- C24H36N10Ni (No. 2): ML-r²SCAN vibrational free energy (50 K) 208.4 meV/atom